Neural-network predictions.

film of K(110) on baddeleyite-structured HfO<sub>2</sub>(−111) | ML-r2SCAN+rVV10 with HSE06 band edges | electron barrier: 0.71 eV
film of Ga(010) on IrO<sub>2</sub>(110) | ML-r2SCAN+rVV10 (remark: this method failed a lab check) | work of separation: 2.67 J/m²
perovskite InBiO<sub>3</sub> (space group Pna2<sub>1</sub>), point defect Cl<sub>O</sub> | ML-r2SCAN with HSE06 band edges (remark: further charges may be stable) | transition level above valence band (+1/0): 3.37 eV
YAs deposited on 6H-SiC(000-1) | ML-DFT (r2SCAN) | interface energy: 2.32 J/m²
Ti<sub>5</sub>Te<sub>4</sub> deposited on AlGaN<sub>2</sub>(0001) | ML-r2SCAN with HSE06 band edges (remark: this method failed a lab check) | electron barrier: 0.77 eV
Ba3HgCa2W2O12 (space group Pmmn), (100) surface | ML-r2SCAN+rVV10 | surface energy: 1.04 J/m2
Si<sub>0.84</sub>Ti<sub>0.12</sub>Ta<sub>0.04</sub>O<sub>x</sub>N<sub>y</sub> glass (N/(N+O) = 0.06) | ML-DFT (r2SCAN) (remark: a learned potential made the glass) | formation energy: -2.80 eV/atom
As (space group R-3m) | ML-r2SCAN+rVV10 (remark: without LO-TO splitting) | highest zone-center phonon: 256 cm-1